# Output of a DFT surrogate for materials that may not exist (not simulated directly)

At the ML-r²SCAN level, YFe₅Si₆Ni₉Rh₁₂ (P3m1) shows a B_0 of 215 GPa.
At the ML-r2SCAN+rVV10 level, Pr4SbTe3 (I4/mmm) shows a B_0 of 63 GPa.
According to ML-GGA-PBEsol, ReFeNi₂ (Cmcm) has a B_0 of 278 GPa.
According to ML-r²SCAN, LiNdTe₂ (P3̄m1) has a B_0 of 31.8 GPa.
According to ML-r²SCAN, Ca9Y2Ni24Au (R3m) has a B_0 of 105 GPa.
At the ML-r²SCAN level, ScZnCu (P6̄m2) shows a B_0 of 94 GPa.
According to ML-r²SCAN, ScB₆Pd₃Pt₁₈ (P4/mmm) has a B_0 of 240 GPa.
According to ML-r²SCAN, HoIr3S4 (Pm-3n) has a B_0 of 166 GPa.
At the ML-r2SCAN+rVV10 level, Cs₁₂Be₃In₆Ga₃Te₃As₁₃ (P1) shows a B_0 of 23.8 GPa.
At the ML-r²SCAN level, Ca₂AlTl₂GaO₈ (P1̄) shows a B_0 of 124 GPa.
At the ML-r2SCAN+U+rVV10 level, LaYO3 (Pnma) shows a B_0 of 146 GPa.
At the ML-GGA-PBEsol level, KY₄In₂N₃ (R3̄m) shows a B_0 of 69 GPa.